Compound  Symmetry  Theory  Result
Co-doped Mo at 600 K  -  ML-r²SCAN  GB segregation free energy -1.05 eV
RhTi$_3$Ge$_2$(100)  Immm, orthorhombic  ML-RPBE  sulfur adsorption energy calculated with the RPBE functional -2.63 eV